ML estimates for possibly hypothetical materials (not calculations):

compound, method, mass per unit volume [g/cm3]
"Ge–As–Sb–Te glass (11 at.% Ge, 13 at.% As, 14 at.% Sb and 62 at.% Te)", an ML model of a learned potential, 5.61
amorphous As19Si11Te62Se8, an ML model of a learned potential, 4.99
"Si-Sr-O-N glass (cation ratio Si:Sr = 81:19, N/(N+O) = 0.4)", an ML model of a learned potential, 3.05
"Ge–As–Te–Se glass (33 at.% Ge, 19 at.% As, 31 at.% Te and 17 at.% Se)", an ML model of a learned potential, 4.94
As–Te glass (9 at.% As and 91 at.% Te), an ML model of a learned potential, 5.81
"Ge–Sb–Te–Se glass (9 at.% Ge, 17 at.% Sb, 50 at.% Te and 24 at.% Se)", an ML model of a learned potential, 5.38
"Si-Al-O-N glass (cation ratio Si:Al = 53:47, N/(N+O) = 0.24)", an ML model of a learned potential, 2.71
"Ge–As–Te–Se glass (16 at.% Ge, 15 at.% As, 54 at.% Te and 15 at.% Se)", an ML model of a learned potential, 5.07
Ga–Te glass (13 at.% Ga and 87 at.% Te), an ML model of a learned potential, 5.62
SiAlTiTaOx glass (Si:Al:Ti:Ta = 65:19:11:5), an ML model of a learned potential, 2.58
amorphous Mg57Al37Ti6 oxide, an ML model of a learned potential, 2.99
"Si-La-Al-O-N glass (cation ratio Si:La:Al = 87:11:2, N/(N+O) = 0.19)", an ML model of a learned potential, 2.92
AlSiYOx glass (Al:Si:Y = 44:39:17), an ML model of a learned potential, 3.03
SiAlYOx glass (Si:Al:Y = 42:30:28), an ML model of a learned potential, 3.30
SiMgOx glass (Si:Mg = 84:16), an ML model of a learned potential, 2.27
"Si–As–Sb–Te glass (9 at.% Si, 7 at.% As, 6 at.% Sb and 78 at.% Te)", an ML model of a learned potential, 5.41
"Ge–Sb–Se glass (16 at.% Ge, 22 at.% Sb and 62 at.% Se)", an ML model of a learned potential, 4.64
SiTiYOx glass (Si:Ti:Y = 64:25:11), an ML model of a learned potential, 2.83
"Si–As–Sb–Se glass (8 at.% Si, 29 at.% As, 19 at.% Sb and 44 at.% Se)", an ML model of a learned potential, 4.49
amorphous S79Mg21 oxynitride with 14% N, an ML model of a learned potential, 2.97
"Si–Te–S glass (33 at.% Si, 60 at.% Te and 7 at.% S)", an ML model of a learned potential, 4.01
Ga-O-N glass (N/(N+O) = 0.23), an ML model of a learned potential, 4.38
SiAlTaOx glass (Si:Al:Ta = 53:28:19), an ML model of a learned potential, 3.28
"Mg-Si-O-N glass (cation ratio Mg:Si = 50:50, N/(N+O) = 0.39)", an ML model of a learned potential, 2.81
"Ga–As–Te glass (19 at.% Ga, 7 at.% As and 74 at.% Te)", an ML model of a learned potential, 5.43
"Ga–Ge–Sb–Te glass (18 at.% Ga, 43 at.% Ge, 7 at.% Sb and 32 at.% Te)", an ML model of a learned potential, 5.20
amorphous La57Si39Ti4 oxide, an ML model of a learned potential, 4.90
amorphous As85Ti15 oxynitride with 17% N, an ML model of a learned potential, 3.96
SiSrTaOx glass (Si:Sr:Ta = 43:41:16), an ML model of a learned potential, 4.29
SiLaSrOx glass (Si:La:Sr = 50:34:16), an ML model of a learned potential, 4.23
As–Se glass (67 at.% As and 33 at.% Se), an ML model of a learned potential, 4.38
"Ge–Si–Sb–Te–Se glass (22 at.% Ge, 22 at.% Si, 9 at.% Sb, 43 at.% Te and 4 at.% Se)", an ML model of a learned potential, 4.74